These calculated values have been blurred a little, so none is exact.

Our approximate hybrid DFT (HSE06) estimate of the segregation energy relative to bulk silicon for the Ge/Si(111) heterojunction with P on an interfacial Ge or Si site (sheet concentration of 1.95×10¹⁴ atoms/cm²) is about 0.0 eV.
Entry for Mg in place of Al or Ga at the interface of Al0.5Ga0.5As on GaAs(001) (0.78×10¹⁴ per cm²): approximate DFT (r2SCAN) ΔE_seg (GaAs bulk → interface) = -0.04 eV.
Modelling Ge in place of Al, Ga or In at the interface of In0.5Al0.5P on In0.5Ga0.5P(001) (0.78×10¹⁴ per cm²) with approximate DFT (r2SCAN), one finds that the ΔE_seg (In₀.₅Ga₀.₅P bulk → interface) is -0.03 eV.
The entry for O in place of As at the interface of AlAs on GaAs(001) (1.56×10¹⁴ per cm²) (remark: a nearly equal site gives another shift) records the approximate DFT (r2SCAN) ΔE_seg (GaAs bulk → interface) as -1.1 eV.
The approximate DFT (r2SCAN) number for the segregation energy relative to bulk silicon of Br as an interstitial at the interface of Si on Si0.75Ge0.25(001) (1.66×10¹⁴ per cm²) (remark: the alloy is an ordered stand-in) is about -0.05 eV.
Entry for substitutional Bi on Ge or Si sites at the Si₀.₇₅Ge₀.₂₅/Si(001) interface (sheet concentration of 1.69×10¹⁴ atoms/cm²) (remark: the alloy is an ordered stand-in): approximate DFT (r2SCAN) segregation energy relative to bulk silicon = about -0.1 eV.
The ΔE_seg (In₀.₅Ga₀.₅P bulk → interface) for Mn_Al, Mn_Ga or Mn_In at the In₀.₅Al₀.₅P/In₀.₅Ga₀.₅P(001) interface (sheet concentration of 1.55×10¹⁴ atoms/cm²), according to approximate hybrid DFT (HSE06), is 0.0 eV.
What does approximate hybrid DFT (HSE06) give for the ΔE_seg (GaP bulk → interface) of an interstitial O atom at the GaP-on-Si(001) interface (sheet concentration of 1.69×10¹⁴ atoms/cm²)? -1.6 eV.
In approximate DFT (r2SCAN), the segregation energy relative to bulk silicon associated with substitutional S on Ge or Si sites at the Si₀.₅Ge₀.₅/Si(111) interface (sheet concentration of 0.65×10¹⁴ atoms/cm²) (remark: the alloy is an ordered stand-in) is -0.05 eV.
For reference, the approximate DFT (r2SCAN) segregation energy relative to bulk germanium for thallium replacing germanium or silicon at the interface between the Ge layer and the Si₀.₂₅Ge₀.₇₅(001) substrate (sheet concentration of 0.79×10¹⁴ atoms/cm²) (remark: the alloy is an ordered stand-in) is 0.11 eV.
Applied to boron occupying the silicon site at the interface of GaP grown on (001)-oriented silicon (sheet concentration of 1.69×10¹⁴ atoms/cm²), approximate DFT (r2SCAN) gives the segregation energy relative to bulk silicon as about -0.20 eV.
For reference, the approximate DFT (r2SCAN) ΔE_seg (InP bulk → interface) for the copper interstitial at the interface between In₀.₅Al₀.₅As and the InP(001) substrate (sheet concentration of 0.72×10¹⁴ atoms/cm²) is 0.05 eV.
For substitutional Sn on Ge or Si sites at the Si₀.₅Ge₀.₅/Si(110) interface (sheet concentration of 1.19×10¹⁴ atoms/cm²) (remark: the alloy is an ordered stand-in), approximate hybrid DFT (HSE06) gives the ΔE_seg (Si₀.₅Ge₀.₅ bulk → interface) as about 0.02 eV.
For reference, the approximate DFT (r2SCAN) ΔE_seg (GaP bulk → interface) for an interstitial Li atom at the GaP-on-Si(001) interface (sheet concentration of 0.84×10¹⁴ atoms/cm²) is -0.34 eV.
For reference, the approximate hybrid DFT (HSE06) segregation energy relative to bulk silicon for the Si/Si₀.₇₅Ge₀.₂₅(001) heterostructure with Bi replacing an interfacial Ge or Si atom (sheet concentration of 1.66×10¹⁴ atoms/cm²) (remark: the alloy is an ordered stand-in) is 0.0 eV.
In this work, the ΔE_seg (GaAs bulk → interface) for Si substituting for Ga or In at the In₀.₂₅Ga₀.₇₅As/GaAs(001) interface (sheet concentration of 0.78×10¹⁴ atoms/cm²) at the approximate DFT (r2SCAN) level is -0.1 eV.
For Na as an interstitial at the interface of Ge on Si(110) (1.59×10¹⁴ per cm²), the approximate hybrid DFT (HSE06) segregation energy relative to bulk germanium is about 0.06 eV.
